ML-r²SCAN gives Ca3(O3)(SeO3)3 [P1] a bulk modulus K of 46 GPa.
an ML model of the study of a defect (r2SCAN, against HSE06's band edges) gives an arsenic-on-gallium substitution in Sr5Ga6O14 [P2_1/c] (remark: further charges may be stable) a mid-gap defect formation energy in the most favourable chemical-potential limit of 0.6 eV.
ML-r2SCAN+rVV10 gives Ge3H15C10N3O8 [C2/m] an average electron effective mass of 5 m_e.
ML-r2SCAN with HSE06 band edges gives Ge(001) covered by NbNi3 (remark: this method failed a lab check) a Schottky barrier height for electrons of 0.5 eV.
ML-r2SCAN+rVV10 predicts that Pnma SrNbO3(010) on R-3 CaMgC2O6(10-11) (remark: this method failed a lab check) has a work of separation per unit area of 1.1 J/m².
ML-HSE06 gives NaY2OBr5 [I-4m2] a predicted band-gap energy of 5.0 eV.
ML-r²SCAN predicts that Ba2IrZnSi4 [Amm2] has a plasma frequency of 3.7 eV.
ML-r²SCAN predicts that amorphous (SiO2)0.649(Al2O3)0.196(Ta2O5)0.155 (remark: a learned potential made the glass) has a predicted energy gap including band tails of 3.8 eV.